Learned estimates of DFT results for real and hypothetical materials

1. NiCuZn (P41, no. 76): ML-r²SCAN predicted E_g 0.0 eV
2. a-Ta0.58Ti0.18Hf0.17Zr0.07Ox: ML-r²SCAN (remark: a learned potential made the glass) total dielectric constant (electronic + ionic) 20
3. CuPdWO6 (C2/c, no. 15), 300 K: ML-r²SCAN κ_lat without phonon-isotope scattering 7 W/(m·K)
4. LiNpS2 (P63/mmc): ML-r2SCAN+rVV10 average electron effective mass 0.5 m_e
5. La5Pd2Bi (I4/mcm, no. 140): ML-HSE06 predicted E_g 0.0 eV
6. (010)-oriented BaCoOS surface (Cmcm, no. 63): an ML model of the study of adsorption in HSE06+D4 (starting from r2SCAN's structures) ΔE_ads(CO) at the HSE06-D4 level -0.6 eV
7. Sr6Al2Cu9Si4 (Fmm2, no. 42): ML-r²SCAN plasma frequency ω_p 3.0 eV
8. Y2CoCrO6 (P21/c, no. 14): ML-r2SCAN+U and HSE06 electronic contribution to the dielectric constant 5.1